Surrogate-model predictions

Formula; Functional; Work of separation per unit area [J/m^2]
hexagonal Nb₂GaC (0001) grown on hexagonal YCu₅ (112̄1); ML-estimated r²SCAN+rVV10; 3.74
L12 ThRh₃ (111) grown on MAX-phase Ti₂GaN (0001); ML-estimated r²SCAN+rVV10; 5.17